{"formula": "SrLa2Ta2N6", "sg": "I4/mmm", "case": "(101) surface, from the bulk band edges", "xc": "ML-hybrid DFT (HSE06)", "ionization energy [eV]": 3.75}
{"formula": "(001) Ra₂SrO₃ surface", "sg": "Immm, orthorhombic", "case": "from the bulk band edges", "xc": "ML-DFT (r2SCAN)", "ionization energy [eV]": 3.01}
{"formula": "(0001) KZn₄ScO₆ surface", "sg": "R3̄m, rhombohedral", "case": "from the bulk band edges", "xc": "ML-hybrid DFT (HSE06)", "ionization energy [eV]": 2.70}
{"formula": "(001) RbKCdO₂ surface", "sg": "I4mm, tetragonal", "case": "from the bulk band edges", "xc": "ML-hybrid DFT (HSE06)", "ionization energy [eV]": 3.35}
{"formula": "MgGa2O4", "sg": "Cm", "case": "(11-2) surface, from the bulk band edges", "xc": "ML-DFT (r2SCAN)", "ionization energy [eV]": 6.96}
{"formula": "(100) BeCaGe₂P₄ surface", "sg": "I4̄, tetragonal", "case": "from the bulk band edges", "xc": "ML-hybrid DFT (HSE06)", "ionization energy [eV]": 5.10}
{"formula": "(013) InGeSiAs surface", "sg": "I2₁2₁2₁, orthorhombic", "case": "from the bulk band edges", "xc": "ML-r²SCAN+rVV10", "ionization energy [eV]": 4.86}
{"formula": "(101) bismuth orthoniobate surface", "sg": "Pnna, orthorhombic", "case": "from the bulk band edges", "xc": "ML-DFT (r2SCAN)", "ionization energy [eV]": 6.17}
{"formula": "(31̄0) ordered Sb₂Te₂.₂₅S₀.₇₅ surface", "sg": "P1̄, triclinic", "case": "from the bulk band edges", "xc": "ML-r²SCAN+rVV10", "ionization energy [eV]": 4.96}
{"formula": "(001) YAgSeS surface", "sg": "Cmm2, orthorhombic", "case": "from the bulk band edges", "xc": "ML-DFT (r2SCAN)", "ionization energy [eV]": 5.41}
{"formula": "IrS2", "sg": "P212121", "case": "(010) surface, from the bulk band edges", "xc": "ML-DFT (r2SCAN)", "ionization energy [eV]": 5.78}
{"formula": "(001) Ba₄P₂O surface", "sg": "I4/mmm, tetragonal", "case": "from the bulk band edges", "xc": "ML-r²SCAN+rVV10", "ionization energy [eV]": 3.09}
{"formula": "(114) Ra₂ZnF₆ surface", "sg": "I4/mmm, tetragonal", "case": "from the bulk band edges", "xc": "ML-DFT (r2SCAN)", "ionization energy [eV]": 7.15}
{"formula": "(100) CsZn₅GaS₇ surface", "sg": "P4mm, tetragonal", "case": "from the bulk band edges", "xc": "ML-r²SCAN+rVV10", "ionization energy [eV]": 5.69}
{"formula": "(303̄1) Ge₉O₃N₁₀ surface", "sg": "P6₃/m, hexagonal", "case": "from the bulk band edges", "xc": "ML-DFT (r2SCAN)", "ionization energy [eV]": 6.90}
{"formula": "CsK2PdF5", "sg": "P4/mbm", "case": "(100) surface, from the bulk band edges", "xc": "ML-hybrid DFT (HSE06)", "ionization energy [eV]": 6.60}